Estimated by a model fitted to DFT

Calculations on Ca4As2O(001) (I4/mmm) deposited on BaSiF6(10-10) (R-3m) with ML-r2SCAN+rVV10 yield an interface separation energy of 0.3 J m⁻². Calculations on Ru(0001) (P63/mmc) deposited on CsHgF3(100) (Pm-3m) with ML-r2SCAN+rVV10 (remark: this method failed a lab check: work of separation) yield an interface separation energy of 2 J m⁻². Calculations on P3221 SiO2(10-11) on R-3m NaHF2(01-12) with ML-r2SCAN+rVV10 yield an interface separation energy of 1.7 J m⁻². With ML-r2SCAN+rVV10, we obtain for TaN(10-10) (P-62m) deposited on Ti3O(0001) (P-31c) an interface separation energy of 6.4 J m⁻². With ML-r2SCAN+rVV10, we obtain for Al(100) (Fm-3m) deposited on MgMoN2(10-12) (P63/mmc) (remark: this method failed a lab check: work of separation) an interface separation energy of 3 J m⁻². With ML-r2SCAN+rVV10, we obtain for Sb2Te(0001) (P-3m1) deposited on Nb2GaC(0001) (P63/mmc) an interface separation energy of 2.1 J m⁻². With ML-r2SCAN+rVV10, we obtain for Cu2O(110) (Pn-3m) deposited on IrAs3(110) (Im-3) an interface separation energy of 1.7 J m⁻². With ML-r2SCAN+rVV10, we obtain for a Hf(0001) coating on SrMoO4(001) (scheelite type) (remark: this method failed a lab check: a work of adhesion's change between two substrates) a work of interfacial separation per unit area of 2.3 J m⁻². With ML-r2SCAN+rVV10, we obtain for Hf(10-10) (P63/mmc) deposited on BaMoO4(101) (I41/a) (remark: this method failed a lab check: work of separation) an interface separation energy of 1.7 J m⁻². With ML-r2SCAN+rVV10, we obtain for C2/m Ni3Sn4(20-1) on C2/c ZrMo2O8(20-1) (remark: this method failed a lab check: work of separation) an interface separation energy of 0.7 J m⁻². Calculations on Pd(100) (Fm-3m) deposited on Pt2Si(112) (I4/mmm) with ML-r2SCAN+rVV10 yield an interface separation energy of 3.7 J m⁻². Calculations on Fd-3m ZrW2(100) on P21/c Sr2B2O5(001) with ML-r2SCAN+rVV10 (remark: this method failed a lab check: work of separation) yield an interface separation energy of 1.6 J m⁻². Calculations on Co2B(211) (I4/mcm) deposited on YH2(111) (Fm-3m) with ML-r2SCAN+rVV10 yield an interface separation energy of 2.6 J m⁻². With ML-r2SCAN+rVV10, we obtain for LaSn3(110) (Pm-3m) deposited on Pt(110) (Fm-3m) an interface separation energy of 3.8 J m⁻². Calculations on a La(001) coating on Ni2Si(101) (Co2Si type) with ML-r2SCAN+rVV10 (remark: this method has passed no lab check, and failed one on pairs that react) yield a work of interfacial separation per unit area of 3.2 J m⁻². Calculations on IrGe4(10-11) (P3121) deposited on TaB(010) (Cmcm) with ML-r2SCAN+rVV10 yield an interface separation energy of 4 J m⁻². Calculations on TiTc(100) (Pm-3m) deposited on Ag(110) (Fm-3m) with ML-r2SCAN+rVV10 yield an interface separation energy of 2.9 J m⁻². With ML-r2SCAN+rVV10, we obtain for Mo3Ge(111) (Pm-3n) deposited on Ta(100) (Im-3m) an interface separation energy of 4.8 J m⁻². Calculations on Pnma CaSnO3(100) on Cmc21 Sr2Nb2O7(010) with ML-r2SCAN+rVV10 yield an interface separation energy of 1.2 J m⁻². Calculations on FeAl3Si2(100) (Pbcn) deposited on RuB2(100) (Pmmn) with ML-r2SCAN+rVV10 yield an interface separation energy of 3 J m⁻². Calculations on Ti2AlN(0001) (P63/mmc) deposited on Cu3Ge(100) (Pmmn) with ML-r2SCAN+rVV10 yield an interface separation energy of 4.1 J m⁻². With ML-r2SCAN+rVV10, we obtain for K(100) (Im-3m) deposited on SrTe(100) (Fm-3m) (remark: this method failed a lab check: work of separation) an interface separation energy of 0.3 J m⁻². Calculations on Cu2GeTe3(121) (Imm2) deposited on SiO2(10-10) (P3221) with ML-r2SCAN+rVV10 (remark: this method failed a lab check: work of separation) yield an interface separation energy of 1.7 J m⁻². Calculations on GaP(110) (F-43m) deposited on ZnSiO3(110) (C2/c) with ML-r2SCAN+rVV10 yield an interface separation energy of 0.5 J m⁻².